ML-DFT-r2SCAN gives In₂PdGa (P4/mmm) a solar absorptance of an opaque sample of 20.7 %.
ML-DFT-r2SCAN gives Hf2Sr2Rh (P4/mbm) a solar absorptance of an opaque sample of 48.2 %.
ML-DFT-r2SCAN predicts that Y₈Al₁₈Sn₃Rh₅ (Cmmm) has a solar absorptance of an opaque sample of 43.9 %.
ML-DFT-r2SCAN gives SnSi2Al (Cmcm) a solar absorptance of an opaque sample of 43.8 %.
ML-DFT-r2SCAN predicts that CaRh5Au7 (Imm2) has a solar absorptance of an opaque sample of 34.9 %.
ML-DFT-r2SCAN predicts that CaMg₃Nb₅ (P4mm) has a solar absorptance of an opaque sample of 37.8 %.
ML-DFT-r2SCAN gives Ca₃Rh₂Zn (P4/mmm) a solar absorptance of an opaque sample of 31.8 %.
ML-DFT-r2SCAN gives Sc₂AuGa₃ (P-42₁m) a solar absorptance of an opaque sample of 43.5 %.